Estimates for ideal, clean interfaces

Formula & Theory & Remark & Work of separation W_sep [J/m²] \\
\hline
Fm-3m YH2(111) on Pnnm RuAs2(001) & estimated r2SCAN+rVV10 & this method failed a lab check: work of separation & 2.27 \\
In (101)/ZrS2 (0001) & estimated r2SCAN+rVV10 & this method failed a lab check: work of separation & 0.54 \\
monoclinic Ga2O3 (100)/KBr (110) & estimated r2SCAN+rVV10 & - & 0.34 \\
PtSi (011)/Na (100) & estimated r2SCAN+rVV10 & - & 1.62 \\
Fm-3m Ag(111) on I4/mmm BaO2(110) & estimated r2SCAN+rVV10 & this method failed a lab check: work of separation & 0.59 \\
P63/mmc Li3As(0001) on Fd-3m Si(111) & estimated r2SCAN+rVV10 & - & 1.21 \\
Sb2Te (0001)/LaRu2 (100) & estimated r2SCAN+rVV10 & - & 2.15 \\
Pbcn W2C(111) on F-43m NdPdBi(110) & estimated r2SCAN+rVV10 & this method failed a lab check: work of separation & 2.72 \\
InGaO3 (0001)/cubic GaN (110) & estimated r2SCAN+rVV10 & - & 2.02 \\
SnO2 (100)/GdVO4 (100) & estimated r2SCAN+rVV10 & - & 0.67 \\
Nb3Sn (100)/MnS (100) & estimated r2SCAN+rVV10 & this method failed a lab check: work of separation & 1.97 \\
Ni2In3 (0001)/Co2MnSi (111) & estimated r2SCAN+rVV10 & - & 3.17 \\
CuGaS2 (110)/SnSe (100) [Pnma] & estimated r2SCAN+rVV10 & - & 0.34 \\
Cu3Al (001)/Ni (100) & estimated r2SCAN+rVV10 & - & 4.13 \\
MgAu (111)/NaYS2 (0001) & estimated r2SCAN+rVV10 & this method failed a lab check: work of separation & 0.6 \\
LaPd3 (100)/TaB (001) & estimated r2SCAN+rVV10 & - & 4.23 \\